Within ML-r2SCAN+U shifted to the HSE06 gap, Zn2NiF6 [C2/c] is found to have an Abbe value of 70.

CaFe(CO3)F2 [P63, #173] was studied in ML-r2SCAN+U and HSE06, where its α_e equals 7.9 Å³ per formula unit.

tetragonal Mn2Au(001)/tetragonal SrMoO4(001) was studied in ML-r2SCAN+rVV10 with HSE06 band edges (remark: this method failed a lab check), where its barrier height Φ_Bp equals 4.58 eV.

GaAl3B5 [P-6m2, #187] was studied in ML-r2SCAN meta-GGA, where its stiffness coefficient c12 equals 94 GPa.